Estimated by a model fitted to DFT

Task: estimate the surrogate HSE06 result for a Hf interstitial beside substitutional Be on the Hf sublattice in HfO2 in Pca21.
Answer: binding energy when E_F lies at the conduction band's bottom 0.2 eV